Machine-learning estimates for materials that may not exist.

According to ML-r2SCAN+rVV10, amorphous Hf71Si29 oxynitride with 29% N (remark: a learned potential made the glass) has a Young modulus of 144 GPa.
According to ML-r2SCAN+rVV10, a-Si0.53Ti0.47O2 (remark: a learned potential made the glass) has a Young modulus of 71 GPa.
According to ML-r2SCAN+rVV10, a-LaAlYOxNy (La:Al:Y = 71:26:3, O:N = 63:37) (remark: a learned potential made the glass) has a Young modulus of 82 GPa.
According to ML-r2SCAN+rVV10, 63SiO<sub>2</sub>–23CaO–14GeO<sub>2</sub> glass (mol%) (remark: a learned potential made the glass) has a Young modulus of 64 GPa.
At the ML-r2SCAN+rVV10 level, a-Sn0.69W0.16B0.15O2.085 (remark: a learned potential made the glass) shows a Young modulus of 98 GPa.
According to ML-r2SCAN+rVV10, a-Al0.67B0.19Hf0.14O1.57 (remark: a learned potential made the glass) has a Young modulus of 140 GPa.
At the ML-r2SCAN+rVV10 level, a-Si0.66B0.29Sr0.05O1.805 (remark: a learned potential made the glass) shows a Young modulus of 49.8 GPa.
At the ML-r2SCAN level, Ti0.51Al0.29Ta0.11Fe0.09 amorphous alloy (remark: a learned potential made the glass; the modulus is about 15% above a fully relaxed glass's) shows a Young modulus of 118 GPa.
According to ML-r2SCAN+rVV10, a-Ga0.72As0.13Se0.15 (remark: a learned potential made the glass) has a Young modulus of 69 GPa.
According to ML-r2SCAN, amorphous Fe65Si19Zr16 (remark: a learned potential made the glass; the modulus is about 15% above a fully relaxed glass's) has a Young modulus of 139 GPa.
According to ML-r2SCAN+rVV10, a-In0.46Sn0.33Zn0.21O1.56 (remark: a learned potential made the glass) has a Young modulus of 113 GPa.
At the ML-r2SCAN+rVV10 level, amorphous Ta42Nb42Y16 oxide (remark: a learned potential made the glass) shows a Young modulus of 81 GPa.
According to ML-r2SCAN+rVV10, a-In0.11As0.51Sb0.12Te0.26 (remark: a learned potential made the glass) has a Young modulus of 28.5 GPa.
According to ML-r2SCAN+rVV10, amorphous Al59Y41 oxide (remark: a learned potential made the glass) has a Young modulus of 124 GPa.
At the ML-r2SCAN level, Fe0.82Zr0.1Ni0.04B0.04 amorphous alloy (remark: a learned potential made the glass; the modulus is about 15% above a fully relaxed glass's) shows a Young modulus of 132 GPa.
At the ML-r2SCAN+rVV10 level, amorphous Si17Ga6In9Te68 (remark: a learned potential made the glass) shows a Young modulus of 19.9 GPa.
At the ML-r2SCAN+rVV10 level, amorphous Sn71La22Ga7 oxide (remark: a learned potential made the glass) shows a Young modulus of 111 GPa.
At the ML-r2SCAN+rVV10 level, a-Ge0.33Sb0.34Se0.33 (remark: a learned potential made the glass) shows a Young modulus of 31.6 GPa.
At the ML-r2SCAN+rVV10 level, a-Si0.73Al0.16Y0.11O1.865 (remark: a learned potential made the glass) shows a Young modulus of 74 GPa.
According to ML-r2SCAN+rVV10, a-Nb0.84Si0.13Bi0.03O2.405 (remark: a learned potential made the glass) has a Young modulus of 62 GPa.
According to ML-r2SCAN+rVV10, amorphous Hf31Mg29Al21Zr19 oxide (remark: a learned potential made the glass) has a Young modulus of 141 GPa.
According to ML-r2SCAN+rVV10, a-Hf0.62Y0.26Mg0.12O1.75 (remark: a learned potential made the glass) has a Young modulus of 138 GPa.
At the ML-r2SCAN level, amorphous Fe72Si9P8Zr11 (remark: a learned potential made the glass; the modulus is about 15% above a fully relaxed glass's) shows a Young modulus of 139 GPa.
At the ML-r2SCAN+rVV10 level, a-Si0.64Na0.29P0.07O1.6 (remark: a learned potential made the glass) shows a Young modulus of 50.6 GPa.